Estimates for ideal, clean interfaces

Task: estimate the surrogate r²SCAN+rVV10 result for a RbLuO2 (0001)/ZnO (0001)A stack.
Answer: separation work 0.82 J/m^2